Wherever a method is named below, the value is a machine-learned estimate of what it would give, not a calculation or measurement. Some random noise has been added.

ML-HSE06 predicts the association energy (neutral defects, energy cost of separating the pair) for Al on In's site next to Se on O's site in bixbyite In2O3 (Ia-3) to be 0.38 eV.
Turning to an Al–Ru defect pair (Al_i–Ru_i) in h-BN, the ML-HSE06 pairing energy for neutral defects (> 0 is attractive) amounts to 3.1 eV.
When a pair made of Ca at the Ti position and Ru at the Ti position in anatase (TiO2) is treated with ML-HSE06, the complex binding energy (positive means attraction) for neutral defects is 0.6 eV.
Our ML-HSE06 estimate of the binding energy of the complex (neutral defects, energy cost of separating the pair) for the complex formed by an interstitial silver atom and beryllium substituting for zirconium in monoclinic ZrO2 is 5.5 eV.
In ML-HSE06, the E_bind (positive = bound) for neutral pair from neutral constituents associated with a S–Mo defect pair (S_N–Mo_B) in zinc-blende BN is about -0.04 eV.
ML-HSE06 complex binding energy (neutral defects, energy released on pairing) for an In–Hf defect pair (In_Ca–Hf_i) in fluorite calcium difluoride: 2.0 eV.
The ML-HSE06 functional places the binding energy (neutral defects, > 0 is attractive) for cobalt in an interstitial position adjacent to nickel in an interstitial position in alpha-Al2O3 (#167) at about 0.98 eV.
[ML-HSE06] The pair binding energy (positive if bound) for neutral pair from neutral constituents for a pair made of a W-for-Ti substitution and a H-for-O substitution in anatase titanium dioxide is -0.6 eV.
Modelling the (Au_i–P_Zn) defect complex in cubic ZnSe with ML-HSE06, one finds that the association energy (neutral defects, energy cost of separating the pair) is about 2.8 eV.
System: the vacancy–Zr complex (v_Cd–Zr_i) in zinc-blende cadmium(II) telluride; functional: ML-HSE06; complex binding energy for neutral defects (isolated defects minus complex): about 3.55 eV.
Result for interstitial Ni adjacent to W-site Mo (Niᵢ–Mo_W) in 2H-tungsten(IV) selenide (P6₃/mmc), ML-HSE06 level, pair binding energy for neutral pair from neutral constituents (positive = bound): about 1.2 eV.
[ML-HSE06] The association energy (neutral defects, > 0 is attractive) for the (Hᵢ–Hᵢ) defect complex in anatase titanium dioxide is about 0.9 eV.
Evaluating the binding energy for neutral defects (isolated defects minus complex) for the zirconium-calcium pair (Zr_Ga–Ca_Ga) in wurtzite gallium nitride with ML-HSE06 gives about 3.08 eV.
